Surrogate-model predictions

ML-estimated HSE06 run on ZrHfO₄ (Pc), silicon substituting for hafnium paired with scandium substituting for zirconium, an ordered alloy finished: binding energy Eb (neutral defects, positive = bound) = 0.62 eV
ML-predicted HSE06 run on cassiterite (SnO₂), scandium substituting for tin paired with gallium substituting for tin finished: binding energy Eb (Ga_Sn′ + Sc_Sn× → (Ga_Sn-Sc_Sn)′, positive = bound) = 0.43 eV
surrogate HSE06 run on monoclinic Ga₂O₃, calcium substituting for gallium paired with silver substituting for gallium finished: binding energy Eb (Ag_Ga× + Ca_Ga× → (Ag_Ga-Ca_Ga)×, positive = bound) = 0.62 eV
estimated HSE06 run on zinc-blende GaAs, silicon substituting for arsenic paired with cadmium substituting for gallium finished: binding energy Eb (neutral defects, positive = bound) = 0.13 eV
ML-predicted HSE06 run on diamond (C), substitutional fluorine atom paired with a substitutional arsenic atom finished: binding energy Eb (As_C• + F_C′ → (As_C-F_C)×, positive = bound) = 4.24 eV
ML-estimated HSE06 run on wurtzite ZnO (P63mc), Ta on Zn's site next to interstitial H (remark: shallow levels aren't counted) finished: triple donor level (3+/2+) above Ev = 1.69 eV
ML-HSE06 run on zinc-blende GaSb (F4̄3m), oxygen substituting for antimony paired with calcium substituting for gallium (remark: shallow levels aren't counted) finished: double acceptor level (-/2-) above Ev = 0.65 eV
ML-HSE06 run on HfO₂ (Pca2₁), hydrogen interstitial paired with an iron interstitial (remark: shallow levels aren't counted) finished: double donor level (2+/+) below Ec = 2.78 eV